Machine-learning estimates, not calculations

Task: estimate the ML-estimated r²SCAN+rVV10 result for Cu (111) grown on YInO3 (10-10) (remark: this method failed a lab check: work of separation).
Answer: W_sep 1.27 J/m²

Q: What does ML-estimated r²SCAN+rVV10 give for Pt(001) on Ga2O3(010) (β-gallia structure) (remark: this method failed a lab check: a work of adhesion's change between two substrates)?
A: The W_sep is 1.97 J/m².

Q: What does ML-estimated r²SCAN+rVV10 give for HfRu (110) grown on TaIr3 (110)?
A: The W_sep is 5.19 J/m².

Q: What does ML-estimated r²SCAN+rVV10 give for TaSi2 (0001) grown on ZnPtF6 (01-12) (remark: this method failed a lab check: work of separation)?
A: The W_sep is 2 J/m².

Task: estimate the ML-estimated r²SCAN+rVV10 result for MgCu2 (111) grown on BaF2 (111) (remark: this method failed a lab check: work of separation).
Answer: W_sep 0.74 J/m²

Task: estimate the ML-estimated r²SCAN+rVV10 result for TiSe2 (0001) grown on V3Sn (111).
Answer: W_sep 2.03 J/m²

Q: What does ML-estimated r²SCAN+rVV10 give for ZrRu (110) grown on InGaSb2 (112) [zincblende (110)] (remark: this method failed a lab check: work of separation)?
A: The W_sep is 2.13 J/m².

Q: What does ML-estimated r²SCAN+rVV10 give for CaZnF4 (101) grown on PbTi3O7 (001)?
A: The W_sep is 0.88 J/m².

Task: estimate the ML-estimated r²SCAN+rVV10 result for Mo (110) grown on PbBr2 (100) (remark: this method failed a lab check: work of separation).
Answer: W_sep 1.34 J/m²

Q: What does ML-estimated r²SCAN+rVV10 give for PbF2 (110) grown on CaMg2Sb2 (0001)?
A: The W_sep is 0.99 J/m².

Q: What does ML-estimated r²SCAN+rVV10 give for Ti8C5 (01-15) grown on Ta (110)?
A: The W_sep is 3.87 J/m².

Task: estimate the ML-estimated r²SCAN+rVV10 result for NbIr (101) grown on TiSb2 (110).
Answer: W_sep 3.04 J/m²

Task: estimate the ML-estimated r²SCAN+rVV10 result for WN (0001) grown on Ta2Si (112).
Answer: W_sep 5.96 J/m²

Q: What does ML-estimated r²SCAN+rVV10 give for Au (111) grown on HfSi2 (021)?
A: The W_sep is 2.37 J/m².

Q: What does ML-estimated r²SCAN+rVV10 give for Fe3Al2Si4 (010) grown on Te (10-10) (remark: this method failed a lab check: work of separation)?
A: The W_sep is 2.07 J/m².

Task: estimate the ML-estimated r²SCAN+rVV10 result for LaRh (010) grown on ZnIn2Te4 (100) (remark: this method failed a lab check: work of separation).
Answer: W_sep 1.28 J/m²